Surrogate-model predictions

P-6m2 MoC(10-10) on P63/mmc Be(0001) was studied in ML-r²SCAN+rVV10, where its work of separation (WoS) equals 4.52 J/m².
Mo<sub>2</sub>N (100) (I4<sub>1</sub>/amd)/Ni<sub>3</sub>B (010) (Pnma) was studied in ML-r²SCAN+rVV10, where its work of separation (WoS) equals 4.18 J/m².
Within ML-r²SCAN+rVV10, MoC (10-10) (P-6m2)/YGe (010) (Cmcm) is found to have a work of separation (WoS) of 2.98 J/m².
Within ML-r²SCAN+rVV10, Ta<sub>2</sub>C (0001) (P-3m1)/VB<sub>2</sub> (10-11) (P6/mmm) is found to have a work of separation (WoS) of 5.19 J/m².
Within ML-r²SCAN+rVV10, PtSn (10-11) (P6<sub>3</sub>/mmc)/Pd<sub>3</sub>Te<sub>2</sub> (110) (Cmcm) is found to have a work of separation (WoS) of 2.19 J/m².
NiAl(110) on Sr-ended SrMoO3(001) (cubic perovskite structure) was studied in ML-r²SCAN+rVV10 (remark: this method has passed no lab check, and failed one on pairs that react), where its interfacial cleavage energy equals 1.21 J/m².
Within ML-r²SCAN+rVV10, Pm-3m ScPt3(111) on Fm-3m LaS(100) is found to have a work of separation (WoS) of 2.31 J/m².
Within ML-r²SCAN+rVV10, I4/m Ti5Se4(110) on Pnnm RuSb2(101) (remark: this method failed a lab check: work of separation) is found to have a work of separation (WoS) of 1.42 J/m².
Within ML-r²SCAN+rVV10, Nb (110) (Im-3m)/V<sub>3</sub>S (110) (I-42m) is found to have a work of separation (WoS) of 3.89 J/m².
Within ML-r²SCAN+rVV10, Be (0001) (P6<sub>3</sub>/mmc)/Si (110) (Fd-3m) (remark: this method failed a lab check: work of separation) is found to have a work of separation (WoS) of 2.32 J/m².
P63/mmc Zn(0001) on C2/m Ta2Te3(20-1) was studied in ML-r²SCAN+rVV10, where its work of separation (WoS) equals 0.52 J/m².
Within ML-r²SCAN+rVV10, R-3m CdCN2(01-12) on P-4m2 Si3Ge(110) [diamond structure (100)] is found to have a work of separation (WoS) of 1.32 J/m².
a Ti (0001)/HfGeO<sub>4</sub> (112) stack was studied in ML-r²SCAN+rVV10 (remark: this method failed a lab check: a work of adhesion's change between two substrates), where its interfacial cleavage energy equals 3.95 J/m².
a TiN (001)/CaSnO<sub>3</sub> (001) stack was studied in ML-r²SCAN+rVV10 (remark: this method failed a lab check: a work of adhesion's change between two substrates), where its interfacial cleavage energy equals 2.03 J/m².
Bi(0001) on TiO2(001) (anatase structure) was studied in ML-r²SCAN+rVV10 (remark: this method failed a lab check: a work of adhesion's change between two substrates), where its interfacial cleavage energy equals 0.34 J/m².
Within ML-r²SCAN+rVV10, WN (10-12) (P-6m2)/AgIn<sub>5</sub>Se<sub>8</sub> (001) (P-42m) (remark: this method failed a lab check: work of separation) is found to have a work of separation (WoS) of 2.29 J/m².